Within ML-r²SCAN+rVV10, Na$_3$NbSe$_4$ [P-43m] is found to have an energy separation between the two highest valence bands of 0.000 eV.